ML-r2SCAN+rVV10 gives Pt(001) on an YSi(111) substrate (remark: this method failed a lab check) a contact angle of 30 degrees.
ML-r2SCAN+rVV10 predicts that NiAl(110) on a β-gallia-type Ga<sub>2</sub>O<sub>3</sub>(010) substrate (remark: this method failed a lab check) has a contact angle of 90 degrees.
ML-r2SCAN+rVV10 gives Ca(001) on a ZnO(10−10) substrate (remark: this method failed a lab check) a contact angle of 0 degrees.
ML-r2SCAN+rVV10 predicts that Re(0001) on a HfGeO<sub>4</sub>(001) substrate (remark: this method failed a lab check) has a contact angle of 118 degrees.